Machine-learning estimates, not calculations

alpha-Al2O3, nearest-neighbour configuration of N substituting for O and S occupying one O site by ML-HSE06 → charge-neutral pair binding energy 0.42 eV